Estimates for ideal, clean interfaces

Task: estimate the ML-estimated r²SCAN+rVV10 result for a monoclinic TaSe$_3$(001)/cubic Nb(110) junction.
Answer: work of separation per unit area 2.6 J/m^2

Q: What does ML-estimated r²SCAN+rVV10 give for R-3m Bi(01-12) on Pnna GeAsSe(001) (remark: this method failed a lab check: work of separation)?
A: The work of separation per unit area is 0.3 J/m^2.

Task: estimate the ML-estimated r²SCAN+rVV10 result for a tetragonal In(110)/orthorhombic SrHfO$_3$(010) junction (remark: this method failed a lab check: work of separation).
Answer: work of separation per unit area 0.7 J/m^2

Q: What does ML-estimated r²SCAN+rVV10 give for a cubic V$_3$Sn(111)/cubic Li$_2$Te(111) junction (remark: this method failed a lab check: work of separation)?
A: The work of separation per unit area is 1 J/m^2.

Q: What does ML-estimated r²SCAN+rVV10 give for a tetragonal In(110)/orthorhombic KNbO$_3$(010) junction (remark: this method failed a lab check: work of separation)?
A: The work of separation per unit area is 0.6 J/m^2.

Q: What does ML-estimated r²SCAN+rVV10 give for a monoclinic ZrSe$_3$(001)/rhombohedral CaCO$_3$(10-14) junction?
A: The work of separation per unit area is 0.3 J/m^2.

Q: What does ML-estimated r²SCAN+rVV10 give for an orthorhombic CuSe$_2$(010)/tetragonal TiAl(110) junction?
A: The work of separation per unit area is 2.7 J/m^2.

Task: estimate the ML-estimated r²SCAN+rVV10 result for a cubic HoRh(110)/rhombohedral Al$_2$O$_3$(01-12) junction (remark: this method failed a lab check: work of separation).
Answer: work of separation per unit area 2 J/m^2

Q: What does ML-estimated r²SCAN+rVV10 give for an orthorhombic Fe$_3$Al$_2$Si$_4$(010)/orthorhombic K$_2$S$_3$(100) junction (remark: this method failed a lab check: work of separation)?
A: The work of separation per unit area is 1.9 J/m^2.

Q: What does ML-estimated r²SCAN+rVV10 give for an orthorhombic Cu$_3$Al(001)/hexagonal Zr$_3$Al$_3$C$_5$(0001) junction?
A: The work of separation per unit area is 2.7 J/m^2.

Task: estimate the ML-estimated r²SCAN+rVV10 result for Pnma Sb2Se3(100) on I4/mmm SnF4(001).
Answer: work of separation per unit area 0.2 J/m^2

Q: What does ML-estimated r²SCAN+rVV10 give for a tetragonal Hf$_2$Ge(211)/hexagonal Ho(0001) junction?
A: The work of separation per unit area is 2.8 J/m^2.

Q: What does ML-estimated r²SCAN+rVV10 give for P63/mmc AuSn(10-10) on Pnnm FeP2(101) (remark: this method failed a lab check: work of separation)?
A: The work of separation per unit area is 1.6 J/m^2.

Q: What does ML-estimated r²SCAN+rVV10 give for a cubic LaZn(110)/rhombohedral CsICl$_2$(10-11) junction (remark: this method failed a lab check: work of separation)?
A: The work of separation per unit area is 2.3 J/m^2.

Q: What does ML-estimated r²SCAN+rVV10 give for a monoclinic NbAs$_2$(10-1)/tetragonal ZrSiS(001) junction?
A: The work of separation per unit area is 0.7 J/m^2.

Task: estimate the ML-estimated r²SCAN+rVV10 result for Fd-3m MgCu2(100) on Fm-3m BaSe(100) (remark: this method failed a lab check: work of separation).
Answer: work of separation per unit area 1.2 J/m^2

Task: estimate the ML-estimated r²SCAN+rVV10 result for a hexagonal WN(0001)/W(110) (Im-3m) junction.
Answer: work of separation per unit area 7.4 J/m^2

Task: estimate the ML-estimated r²SCAN+rVV10 result for Fm-3m Pt(111) on Pnma BaCu2Se2(001) (remark: this method failed a lab check: work of separation).
Answer: work of separation per unit area 2.3 J/m^2

Q: What does ML-estimated r²SCAN+rVV10 give for Cmce Ga(001) on P63/mmc Na3P(0001) (remark: this method failed a lab check: work of separation)?
A: The work of separation per unit area is 1 J/m^2.

Task: estimate the ML-estimated r²SCAN+rVV10 result for an orthorhombic FeAl$_6$(001)/hexagonal Nb$_3$S$_4$(10-10) junction.
Answer: work of separation per unit area 1.9 J/m^2

Q: What does ML-estimated r²SCAN+rVV10 give for a tetragonal Sn(100)/monoclinic Nb$_6$C$_5$(11-1) junction?
A: The work of separation per unit area is 2.5 J/m^2.

Task: estimate the ML-estimated r²SCAN+rVV10 result for Pm-3m HoTl(110) on F-43m TiPtGe(110) (remark: this method failed a lab check: work of separation).
Answer: work of separation per unit area 2.8 J/m^2

Q: What does ML-estimated r²SCAN+rVV10 give for Hf(0001) bonded to PbO(001) (remark: this method failed a lab check: a work of adhesion's change between two substrates)?
A: The interface separation energy is 0.9 J/m^2.

Q: What does ML-estimated r²SCAN+rVV10 give for Os(0001) bonded to NiSi$_2$(111) (remark: this method has passed no lab check, and failed one on pairs that react)?
A: The interface separation energy is 4.2 J/m^2.

Q: What does ML-estimated r²SCAN+rVV10 give for a tetragonal ZrSiSe(001)/hexagonal Ru(0001) junction?
A: The work of separation per unit area is 1.8 J/m^2.

Q: What does ML-estimated r²SCAN+rVV10 give for P6/mmm ScB2(10-11) on Cmcm Fe3Al2Si4(001)?
A: The work of separation per unit area is 3.6 J/m^2.

Task: estimate the ML-estimated r²SCAN+rVV10 result for Ni(111) bonded to Ta-ended tungsten carbide-type TaN(10−11) (remark: this method has passed no lab check, and failed one on pairs that react).
Answer: interface separation energy 4.6 J/m^2

Q: What does ML-estimated r²SCAN+rVV10 give for a monoclinic Gd$_3$BiO$_3$(100)/cubic LiF(100) junction?
A: The work of separation per unit area is 0.5 J/m^2.

Task: estimate the ML-estimated r²SCAN+rVV10 result for a tetragonal BaTiO$_3$(100)/tetragonal Ca$_4$P$_2$O(001) junction.
Answer: work of separation per unit area 1.6 J/m^2

Task: estimate the ML-estimated r²SCAN+rVV10 result for Zr(0001) bonded to brookite-type TiO$_2$(001) (remark: this method failed a lab check: a work of adhesion's change between two substrates).
Answer: interface separation energy 2.8 J/m^2

Q: What does ML-estimated r²SCAN+rVV10 give for a tetragonal RuO$_2$(100)/W(111) (Im-3m) junction?
A: The work of separation per unit area is 4.3 J/m^2.

Task: estimate the ML-estimated r²SCAN+rVV10 result for a tetragonal Gd$_2$BiO$_2$(101)/rhombohedral Pd$_{20}$Te$_7$(11-20) junction.
Answer: work of separation per unit area 1.5 J/m^2